Task: estimate the ML-r²SCAN with HSE06 band edges result for the CdZnTe2 (001)/ScRe2 interface (remark: this method failed a lab check).
Answer: electron barrier 0.6 eV